Q: What does ML-r²SCAN give for Au4 Ge2 Nb1 Zn1 (space group R-3m)?
A: The G is 18.9 GPa.